compound, symmetry, system, theory, remark, result
Ni6PH2, P4/mmm, -, ML-DFT (r2SCAN), -, bulk modulus B0 217 GPa
"SiAlON glass (28.8 at.% Si, 12.3 at.% Al, 24.7 at.% O and 34.2 at.% N)", -, -, ML-DFT (r2SCAN), a learned potential made the glass, low-frequency dielectric constant 7.9
Au2La3, Fdd2, (100) surface, ML-r²SCAN+rVV10, -, work function φ 2.93 eV
CePmB8OsRu, P31m, -, ML-DFT (r2SCAN), -, enthalpy of formation -0.58 eV/atom
a-Al0.75Si0.25O0.457N0.779, -, -, ML-r²SCAN+rVV10, a learned potential made the glass, Young's modulus of elasticity 209 GPa
cesium oxide, R-3m, -, ML-hybrid DFT (HSE06), -, enthalpy of formation -0.91 eV/atom
SrZr0.25Sn0.75O3/PbHf0.25Ti0.75O3 on SrTiO3(001), -, -, an ML model of a dielectric-dependent hybrid+SOC, this method failed a lab check, barrier height for holes going from SrZr0.25Sn0.75O3 to PbHf0.25Ti0.75O3 -1.74 eV
As8O9, R-3c, -, ML-r²SCAN+U, -, enthalpy of formation -1.07 eV/atom
KAlSi4Te10, Cm, -, ML-r²SCAN+rVV10, without LO-TO splitting, top zone-centre optical mode 441 1/cm
CuHfSeO6, P42nm, -, ML-DFT (r2SCAN), -, shear modulus 77 GPa
Mn2CoAu3, P21, -, ML-DFT (r2SCAN), -, enthalpy of formation -0.15 eV/atom
EuCaRh2N2, P-4m2, -, ML-DFT (r2SCAN), -, bulk modulus B0 127 GPa
orthorhombic LaAsTe(100)/β-ZrMo2O8(20-1) interface, -, -, ML-r²SCAN+rVV10 with HSE06 band edges, -, barrier height for holes going from LaAsTe to ZrMo2O8 3.97 eV
K8Co8IrRu3O24, C2/m, -, ML-r²SCAN+U, -, electron effective mass m* 10.2 m_e
Ag6Cd2O2(O2)3, P-6m2, -, ML-hybrid DFT (HSE06), -, predicted band gap 0.00 eV
InAs1−xPx (x = 0.5625)/AlAs1−xSbx (x = 0.9375) heterojunction on GaP0.25Sb0.75(110), -, -, ML-HSE06+SOC, this method failed a lab check, barrier height for electrons going from InAs0.4375P0.5625 to AlAs0.0625Sb0.9375 0.78 eV